Estimated by a model fitted to DFT

{"formula": "hexagonal BaAgP (10-10) with a monoclinic ZrTe3 (001) overlayer", "xc": "ML-predicted r2SCAN+rVV10", "remark": "this method failed a lab check: work of separation", "interface separation energy [J m-2]": 0.58}
{"formula": "cubic V3Si (100) with a hexagonal TiSe (10-10) overlayer", "xc": "ML-predicted r2SCAN+rVV10", "interface separation energy [J m-2]": 2.69}
{"formula": "Fm-3m Ir(100) on Pnma BaCO3(001)", "xc": "ML-predicted r2SCAN+rVV10", "remark": "this method failed a lab check: work of separation", "interface separation energy [J m-2]": 0.46}
{"formula": "Ca(111) on TaSi2(10−11) (C40 structure)", "xc": "ML-predicted r2SCAN+rVV10", "remark": "this method has passed no lab check, and failed one on pairs that react", "work of interfacial separation per unit area [J m-2]": 2.12}
{"formula": "tetragonal AlInP2 (112) [zincblende (110)] with a cubic K2PdCl6 (110) overlayer", "xc": "ML-predicted r2SCAN+rVV10", "interface separation energy [J m-2]": 0.64}
{"formula": "rhombohedral ZnGeO3 (0001) with a hexagonal Zr3Al3C5 (0001) overlayer", "xc": "ML-predicted r2SCAN+rVV10", "remark": "this method failed a lab check: work of separation", "interface separation energy [J m-2]": 1.76}
{"formula": "tetragonal Sn (110) with a cubic Co2MnGa (110) overlayer", "xc": "ML-predicted r2SCAN+rVV10", "interface separation energy [J m-2]": 2.31}
{"formula": "P63mc InN(11-20) on I4/mmm Ba2ZrO4(001)", "xc": "ML-predicted r2SCAN+rVV10", "interface separation energy [J m-2]": 1.74}
{"formula": "cubic HfN (100) with an orthorhombic V3B4 (110) overlayer", "xc": "ML-predicted r2SCAN+rVV10", "interface separation energy [J m-2]": 2.76}
{"formula": "trigonal HfSe2 (0001) with a cubic PbSe (111) overlayer", "xc": "ML-predicted r2SCAN+rVV10", "interface separation energy [J m-2]": 0.26}
{"formula": "monoclinic TiS3 (001) with a HfO2 (001) (Pbca) overlayer", "xc": "ML-predicted r2SCAN+rVV10", "interface separation energy [J m-2]": 0.27}
{"formula": "Ni (001) bonded to aluminium diboride-type ScB2 (10−11)", "xc": "ML-predicted r2SCAN+rVV10", "remark": "this method has passed no lab check, and failed one on pairs that react", "work of interfacial separation per unit area [J m-2]": 4.22}